Surrogate-model predictions

{"compound": "monoclinic HfO2", "system": "Te–Li defect pair (Te_O–Li_i)", "method": "estimated hybrid DFT (HSE06)", "remark": "shallow levels aren't counted", "transition level ε(+3/+1) measured from the VBM [eV]": 1.84}
{"compound": "theta-Al2O3", "system": "Zn–Mn defect pair (Zn_Al–Mn_i)", "method": "surrogate hybrid DFT (HSE06)", "E_bind (Fermi level at the conduction band minimum, positive means attraction) [eV]": 0.17}
{"compound": "zinc blende InP", "system": "B–S defect pair (B_In–S_P)", "method": "surrogate hybrid DFT (HSE06)", "E_bind (Fermi level at the valence band maximum, positive means attraction) [eV]": -0.06}
{"compound": "hafnon (HfSiO4)", "system": "Ga–Sc defect pair (Ga_Si–Sc_Si)", "method": "ML-estimated hybrid DFT (HSE06)", "E_bind (Ga_Si[-1] + Sc_Si[-1] ⇌ (Ga_Si-Sc_Si)[-2], positive means attraction) [eV]": -0.4}
{"compound": "B3 AlAs", "system": "Ca–Sn defect pair (Ca_Al–Sn_Al)", "method": "estimated hybrid DFT (HSE06)", "E_bind (neutral defects, positive means attraction) [eV]": 2.18}
{"compound": "zinc blende GaP", "system": "Sn–H defect pair (Sn_Ga–H_i)", "method": "estimated hybrid DFT (HSE06)", "E_bind (Sn_Ga[+1] + H_i[-1] ⇌ (Sn_Ga-H_i)[0], positive means attraction) [eV]": 0.76}
{"compound": "3C-SiC", "system": "N_i diffusion, q = -1", "method": "estimated hybrid DFT (HSE06)", "migration barrier [eV]": 2.43}
{"compound": "tetragonal SrTiO₃", "space_group": "I4/mcm", "system": "pair made of K at the Ti position and Li at an interstitial site", "method": "ML-hybrid DFT (HSE06)", "E_bind (K_Ti[-3] + Li_i[+1] ⇌ (K_Ti-Li_i)[-2], positive means attraction) [eV]": 0.24}
{"compound": "ordered Hf0.5Zr0.5O2", "space_group": "Pc, #7", "system": "K–Ti defect pair (K_Hf–Ti_Zr), ordered alloy phase", "method": "ML-estimated hybrid DFT (HSE06)", "E_bind (Fermi level at the host's own trapped hole's level, positive means attraction) [eV]": 0.35}
{"compound": "wurtzite GaN", "space_group": "P63mc, #186", "system": "B–Hf defect pair (B_Ga–Hf_Ga)", "method": "estimated hybrid DFT (HSE06)", "E_bind (B_Ga[0] + Hf_Ga[+1] ⇌ (B_Ga-Hf_Ga)[+1], positive means attraction) [eV]": 0.16}
{"compound": "zinc blende GaAs", "space_group": "F-43m, #216", "system": "P–Ni defect pair (P_Ga–Ni_i)", "method": "surrogate hybrid DFT (HSE06)", "E_bind (neutral defects, positive means attraction) [eV]": 0.54}
{"compound": "wurtzite BeO", "system": "diffusion of Be-site Ba via Be vacancies, q = -2", "method": "ML-estimated DFT (r2SCAN)", "migration barrier [eV]": 2.68}
{"compound": "monoclinic ZrO2", "system": "Ba–Cu defect pair (Ba_Zr–Cu_i)", "method": "surrogate hybrid DFT (HSE06)", "E_bind (Fermi level at the host's own trapped hole's level, positive means attraction) [eV]": -0.56}
{"compound": "zinc blende Si0.5Ge0.5", "system": "Ca–Ga defect pair (Ca_Si–Ga_Si), ordered alloy phase", "method": "ML-estimated hybrid DFT (HSE06)", "remark": "shallow levels aren't counted", "transition level ε(-2/-3) measured from the VBM [eV]": 0.93}
{"compound": "bixbyite In2O3", "system": "Cu–W defect pair (Cu_In–W_In)", "method": "ML-hybrid DFT (HSE06)", "E_bind (neutral defects, positive means attraction) [eV]": 4.58}
{"compound": "cubic BAs", "space_group": "F-43m", "system": "Nb on B's site next to O on As's site", "method": "ML-predicted hybrid DFT (HSE06)", "remark": "shallow levels aren't counted", "transition level ε(+1/0) measured from the VBM [eV]": 1.08}
{"compound": "sinoite (Si2N2O)", "system": "P–Zr defect pair (P_N–Zr_Si)", "method": "ML-predicted hybrid DFT (HSE06)", "remark": "shallow levels aren't counted", "transition level ε(+1/0) measured from the VBM [eV]": 1.41}
{"compound": "diamond cubic Si", "space_group": "Fd-3m", "system": "Te on Si's site next to interstitial Fe", "method": "surrogate hybrid DFT (HSE06)", "E_bind (Te_Si[+1] + Fe_i[0] ⇌ (Te_Si-Fe_i)[+1], positive means attraction) [eV]": 0.31}
{"compound": "GaSb", "space_group": "F-43m", "system": "Mn migration by the interstitial mechanism, zinc-blende, charge 0", "method": "ML-estimated DFT (r2SCAN)", "migration barrier [eV]": 0.35}
{"compound": "garnet Y3Al5O12", "system": "Ga_i diffusion, q = -1", "method": "ML-DFT (r2SCAN)", "migration barrier [eV]": 0.69}
{"compound": "alpha-quartz GeO2", "system": "In–vacancy defect pair (In_Ge–V_Ge)", "method": "ML-hybrid DFT (HSE06)", "E_bind (In_Ge[-1] + V_Ge[-1] ⇌ (In_Ge-V_Ge)[-2], positive means attraction) [eV]": 0.98}
{"compound": "bixbyite Y2O3", "system": "Hf–La defect pair (Hf_Y–La_Y)", "method": "estimated hybrid DFT (HSE06)", "remark": "shallow levels aren't counted", "transition level ε(0/-1) measured from the VBM [eV]": 5.42}
{"compound": "monoclinic Ga2O3", "system": "K–Li defect pair (K_Ga–Li_i)", "method": "ML-estimated hybrid DFT (HSE06)", "E_bind (neutral defects, positive means attraction) [eV]": 3.67}
{"compound": "cuprite Cu2O", "system": "Ti_i diffusion, q = +2", "method": "surrogate hybrid DFT (HSE06)", "migration barrier [eV]": 0.69}